Approximate values from a learned model for known or invented materials (not first-principles results)

Pd4Pt3Rh [C2/m] by ML-DFT (r2SCAN) -> plasma frequency 5.79 eV